# A fitted model's guesses for real and hypothetical materials (not first-principles results)

| Crystal | Space group | Method | Remark | Result |
|---|---|---|---|---|
| pentatitanium trisilicide/Ga2AsP(110) interface | - | ML-r2SCAN | - | specific interface energy γ_i 0.58 J/m² |
| K6AsPO8 | C2/m | ML-HSE06+SOC | - | m_h* 14.8 m_e |
| Co(0001) on SrO(001) (rock salt structure) | - | ML-r2SCAN+rVV10 with HSE06 band edges | - | n-type Schottky barrier 2.28 eV |
| β-Al1.25In0.25Ga0.5O3/β-Al0.75Ga1.25O3 on β-Al0.5Ga1.5O3(001) | - | an ML model of a dielectric-dependent hybrid+SOC | this method failed a lab check | conduction band lineup (β-Al0.75Ga1.25O3 measured from β-Al1.25In0.25Ga0.5O3) 0.00 eV |